Crystal & Space group & Theory & Remark & Top optical phonon [cm-1] \\
\hline
CuFeO6Sb & P1 & ML-r2SCAN+U & without LO-TO splitting & 738 \\
Dy2OSeF2 & P63/m & ML-r2SCAN & without LO-TO splitting & 555 \\
nickel gallium sulfide & P4122 & ML-r2SCAN & without LO-TO splitting & 401 \\
Ga2OTe3Zn & P1 & ML-r2SCAN+rVV10 & without LO-TO splitting & 510 \\
As7Ga2Ge4PZn2 & C2 & ML-r2SCAN+rVV10 & without LO-TO splitting & 338 \\
Au2ErIn & Fm-3m & ML-r2SCAN & without LO-TO splitting & 122 \\
AlHO6Si2 & C2/c & ML-r2SCAN & without LO-TO splitting & 2412 \\
PuV2O7 & Pa-3 & ML-r2SCAN & without LO-TO splitting & 997 \\
CdCu2Se4Si & Pmn21 & ML-r2SCAN & without LO-TO splitting & 417 \\
N2Nb5 & P312 & ML-r2SCAN+rVV10 & without LO-TO splitting & 590 \\
C15H13ClO5 & P-1 & ML-r2SCAN & without LO-TO splitting & 3182 \\
GeSn6F16 & C2/c & ML-r2SCAN+rVV10 & without LO-TO splitting & 596 \\